Machine-learning estimates, not calculations

film of cubic LuRh2(100) on hexagonal HfB2(0001) by estimated r2SCAN+rVV10 → work of separation 4.97 J/m²
P4/nmm LaCuOS(102) on Fd-3m Ge(110) by estimated r2SCAN+rVV10 → work of separation 1.15 J/m²
P21/c As2S3(010) on P42/mnm MnO2(100) by estimated r2SCAN+rVV10 → work of separation 0.54 J/m²
film of MAX-phase Ti2AlN(0001) on rhombohedral Ti8C5(01-12) by estimated r2SCAN+rVV10 → work of separation 3.95 J/m²
film of tetragonal Bi2O2Te(101) on tetragonal SrAu2O4(110) by estimated r2SCAN+rVV10 → work of separation 1.68 J/m²
film of cubic GaAs(110) on cubic KMgF3(110) by estimated r2SCAN+rVV10 → work of separation 0.77 J/m²
Sr(001)/rock salt-structured SrO(001) interface by estimated r2SCAN+rVV10 (remark: this method failed a lab check: a work of adhesion's change between two substrates) → work of separation 0.56 J/m²
film of hexagonal Hf(0001) on rhombohedral NiS(11-20) by estimated r2SCAN+rVV10 → work of separation 3.81 J/m²
film of α-Pt2Si(112) on orthorhombic ZrSi(010) by estimated r2SCAN+rVV10 → work of separation 2.99 J/m²
film of cubic Co2MnSi(110) on rutile RuO2(100) by estimated r2SCAN+rVV10 → work of separation 2.65 J/m²
film of fcc Cu(100) on hexagonal GaN(10-10) by estimated r2SCAN+rVV10 (remark: this method failed a lab check: work of separation) → work of separation 2.08 J/m²
film of cubic ScAl3(100) on cubic ZnSe(110) by estimated r2SCAN+rVV10 (remark: this method failed a lab check: work of separation) → work of separation 1.06 J/m²
film of hexagonal AuSn(10-11) on hexagonal Pd2Si(10-10) by estimated r2SCAN+rVV10 → work of separation 2.28 J/m²
film of cubic ScN(100) on orthorhombic BaCl2(100) by estimated r2SCAN+rVV10 → work of separation 0.37 J/m²
I4/mmm NbGa3(001) on P4/mmm MnPt(001) by estimated r2SCAN+rVV10 → work of separation 3.46 J/m²
film of cubic TaN(100) on tetragonal Cu2HgGeS4(103) by estimated r2SCAN+rVV10 (remark: this method failed a lab check: work of separation) → work of separation 1.58 J/m²
film of tetragonal CoSn2(101) on CsCl-type NdCd(110) by estimated r2SCAN+rVV10 → work of separation 1.9 J/m²
film of tetragonal Zr2Ni(101) on hexagonal NbB2(0001) by estimated r2SCAN+rVV10 → work of separation 5.75 J/m²
P21/m Nb2Se3(10-1) on Fm-3m Cs2PbCl6(100) by estimated r2SCAN+rVV10 (remark: this method failed a lab check: work of separation) → work of separation 0.21 J/m²
Zn(0001)/TiSi2(111) (C54 type) interface by estimated r2SCAN+rVV10 (remark: this method has passed no lab check, and failed one on pairs that react) → work of separation 1.41 J/m²
film of bcc K(100) on TaN(11-20) [P-6m2] by estimated r2SCAN+rVV10 → work of separation 1.23 J/m²
film of monoclinic TaSe3(10-1) on face-centered cubic Ni(111) by estimated r2SCAN+rVV10 → work of separation 1.28 J/m²
film of body-centered tetragonal In(110) on α-Ge3N4(10-10) by estimated r2SCAN+rVV10 (remark: this method failed a lab check: work of separation) → work of separation 2.1 J/m²
Nb(110)/Nb-terminated 211 MAX-structured Nb2AlC(0001) interface by estimated r2SCAN+rVV10 (remark: this method has passed no lab check, and failed one on pairs that react) → work of separation 5.11 J/m²
Ama2 Sr2GeSe4(100) on Immm LiC(011) by estimated r2SCAN+rVV10 → work of separation 0.41 J/m²
film of trigonal La2O2S(0001) on cubic Rb2TeCl6(111) by estimated r2SCAN+rVV10 → work of separation 0.48 J/m²
film of hexagonal Mo2GaC(0001) on orthorhombic LaScO3(100) by estimated r2SCAN+rVV10 (remark: this method failed a lab check: work of separation) → work of separation 2.09 J/m²
I4/mmm Bi2O2Te(101) on Amm2 La4O4Se3(100) by estimated r2SCAN+rVV10 → work of separation 0.73 J/m²
film of FeB-type ZrGe(010) on δ-Ni2Si(100) by estimated r2SCAN+rVV10 → work of separation 3.65 J/m²
film of tetragonal PrOBr(001) on tetragonal ZnSnP2(100) by estimated r2SCAN+rVV10 → work of separation 0.27 J/m²
film of cubic NiMnSb(100) on hexagonal Co(0001) by estimated r2SCAN+rVV10 → work of separation 3.59 J/m²
film of hexagonal Tm(10-11) on hexagonal MoS2(0001) by estimated r2SCAN+rVV10 (remark: this method failed a lab check: work of separation) → work of separation 2 J/m²